Approximate values from a learned model for real and hypothetical materials (not first-principles results):

ML-r2SCAN meta-GGA gives triclinic La4Lu4Pt2C3N3 (space group P1) an estimated band-gap energy of 0.00 eV.

ML-r2SCAN+rVV10 predicts that Fm-3m Th(111) on Cmcm Ta3N5(001) (remark: this method failed a lab check) has a work of separation of 3.22 J m-2.

ML-r2SCAN meta-GGA predicts that trigonal Cs3ScSb2O6 (space group P-3m1) has an effective mass (holes) of 1.28 m₀.

ML-r2SCAN+U predicts that monoclinic LaCu2O4 (space group C2/c) has an effective mass (holes) of 7.0 m₀.